Y3Cu2Zn3 (Cmcm) was studied in ML-r²SCAN, where its plasma frequency equals 3.20 eV.
tetragonal La$_{7}$Y$_{9}$AgSn$_{12}$Ir$_{3}$Au (P4/mbm) was studied in ML-r²SCAN, where its plasma frequency equals 1.86 eV.
Within ML-r²SCAN, Mg2Rh5Pt4 (P-1) is found to have a plasma frequency of 3.24 eV.
Within ML-r²SCAN, orthorhombic In$_{2}$Ag$_{8}$Al (Immm) is found to have a plasma frequency of 6.59 eV.